amorphous SiO2/HfO2 with an oxide layer of 50% Be and 50% Tm, at 3.6×10¹⁴ cations/cm² / ML-r2SCAN (remark: a learned potential made the glass; this method failed a lab check; the HfO2 is largely crystalline) / V_t shift -0.133 V